# ML estimates for possibly hypothetical materials

Q: What does ML-r2SCAN, quasi-harmonic to first order give for DyVO4 (C2/c)?
A: The mean linear thermal expansion at 300 K by r2SCAN is 8.3 10⁻⁶/K.

Task: estimate the ML-r2SCAN, quasi-harmonic to first order result for B6 Mo1 O12 (#148).
Answer: mean linear thermal expansion at 300 K by r2SCAN 14.1 10⁻⁶/K

Q: What does ML-r2SCAN, quasi-harmonic to first order give for Cr3 Mg1 O6 (#65)?
A: The mean linear thermal expansion at 300 K by r2SCAN is 7.1 10⁻⁶/K.

Task: estimate the ML-r2SCAN, quasi-harmonic to first order result for Ta3MnB8 (P6/mmm).
Answer: mean linear thermal expansion at 300 K by r2SCAN 6.4 10⁻⁶/K

Q: What does ML-r2SCAN+rVV10 give for Ba2 La1 S3 (#12)?
A: The mean linear thermal expansion at 300 K is 11.7 ppm/K.

Q: What does ML-r2SCAN, quasi-harmonic to first order give for Al1 C1 N1 Si1 (#33)?
A: The mean linear thermal expansion at 300 K by r2SCAN is 2.8 10⁻⁶/K.

Q: What does ML-r2SCAN, quasi-harmonic to first order give for As14 In16 Sb3 Tl1 (#216)?
A: The mean linear thermal expansion at 300 K by r2SCAN is 5.6 10⁻⁶/K.

Task: estimate the ML-r2SCAN, quasi-harmonic to first order result for N12 Nb7 O1 (#6).
Answer: mean linear thermal expansion at 300 K by r2SCAN 5.6 10⁻⁶/K

Q: What does ML-r2SCAN, quasi-harmonic to first order give for Al2 In3 Ir1 Mg2 Sc9 (#44)?
A: The mean linear thermal expansion at 300 K by r2SCAN is 11.5 10⁻⁶/K.

Q: What does ML-r2SCAN+rVV10, quasi-harmonic to first order give for barium orthovanadate (#166)?
A: The mean linear thermal expansion at 300 K by r2SCAN is 14.6 10⁻⁶/K.

Q: What does ML-r2SCAN+rVV10, quasi-harmonic to first order give for LaCuSn3 (I4mm)?
A: The mean linear thermal expansion at 300 K by r2SCAN is 15.3 10⁻⁶/K.

Q: What does ML-r2SCAN give for boron carbide (#8)?
A: The mean linear thermal expansion at 300 K is 2.4 ppm/K.

Task: estimate the ML-r2SCAN, quasi-harmonic to first order result for Cr3 Ir4 W1 (#139).
Answer: mean linear thermal expansion at 300 K by r2SCAN 7.7 10⁻⁶/K

Q: What does ML-r2SCAN, quasi-harmonic to first order give for NiSnSi (Aea2)?
A: The mean linear thermal expansion at 300 K by r2SCAN is 13.6 10⁻⁶/K.

Task: estimate the ML-r2SCAN, quasi-harmonic to first order result for Sr6ZnNb2O12 (C2/m).
Answer: mean linear thermal expansion at 300 K by r2SCAN 11.8 10⁻⁶/K

Task: estimate the ML-r2SCAN, quasi-harmonic to first order result for K2 Mn2 Se3 (#198).
Answer: mean linear thermal expansion at 300 K by r2SCAN 21.7 10⁻⁶/K

Q: What does ML-r2SCAN+rVV10 give for As1 In1 S2 (#194)?
A: The mean linear thermal expansion at 300 K is 12.8 ppm/K.

Task: estimate the ML-r2SCAN result for B6 Co12 Tb1 (#166).
Answer: mean linear thermal expansion at 300 K 9.1 ppm/K

Q: What does ML-r2SCAN give for SbPO5 (P212121)?
A: The mean linear thermal expansion at 300 K is 4.7 ppm/K.

Task: estimate the ML-r2SCAN result for C8 Mg8 Ni16 Rh7 Ru1 (#12).
Answer: mean linear thermal expansion at 300 K 9.5 ppm/K

Q: What does ML-r2SCAN give for Au5 Cs1 Ga8 (#8)?
A: The mean linear thermal expansion at 300 K is 18.2 ppm/K.

Q: What does ML-r2SCAN, quasi-harmonic to first order give for Pd2 Y1 (#191)?
A: The mean linear thermal expansion at 300 K by r2SCAN is 12.3 10⁻⁶/K.

Task: estimate the ML-r2SCAN, quasi-harmonic to first order result for ordered Hf$_{1.5}$Zr$_{0.5}$Mn (#123).
Answer: mean linear thermal expansion at 300 K by r2SCAN 9.4 10⁻⁶/K

Q: What does ML-r2SCAN, quasi-harmonic to first order give for Pb4MnSb6S14 (P21/c)?
A: The mean linear thermal expansion at 300 K by r2SCAN is 17.6 10⁻⁶/K.